Approximate values: calculated results with some random noise added.

According to approximate HSE06+SOC, the electron barrier from the first layer into the second for an InAlN (In fraction 0.125)/InGaN (In fraction 0.0625) heterostructure grown on GaN(10−10) equals -0.77 eV.
Turning to Si_{C}-B_{C} in 4H-SiC (P6_3mc), the approximate HSE06 hybrid DFT binding energy (positive if they attract) (between neutral defects) amounts to about 1.26 eV.
We consider a Σ13(134) W grain boundary with H at interstitial site 2, for which the approximate r2SCAN meta-GGA segregation energy per defect is -1.03 eV.
Note that the approximate PBE0 binding energy (positive if they attract) (S_O(0) + Sn_Hf(0) → S_O–Sn_Hf(0)) for Sn_{Hf}-S_{O} in m-HfO2 (remark: a level of S_O–Sn_Hf may be missing) is about 0.30 eV.
Checked the approximate r2SCAN meta-GGA activation energy of diffusion for diffusion of Ti-site Ni via Ti vacancies in Ti (P6_3/mmc, hcp) and got 3.46 eV.
With approximate HSE06 hybrid DFT, the segregation energy (from the interior of In0.5Ga0.5P) for Be in place of Ga or In at the interface of In0.5Ga0.5P on GaAs(001) (1.56×10¹⁴ per cm²) is -0.2 eV.
[approximate r2SCAN+rVV10 with HSE06 band edges] The hole barrier from the lower sheet into the upper for a BiI3/In2Se3-oct heterobilayer (remark: this method failed a lab check: barrier for holes) is about 0.29 eV.
In this work, the transition level above valence band (+1/0) for C_{Ga}-C_{Ga} in wurtzite GaN (P6_3mc) at the approximate HSE06 hybrid DFT level is about 2.4 eV.
What does approximate HSE06 hybrid DFT give for the binding energy (positive if they attract) (N_O(+3) + Na_Mg(0) → N_O–Na_Mg(+3)) of N on O's site next to Na on Mg's site in MgO (Fm-3m)? about 2.54 eV.
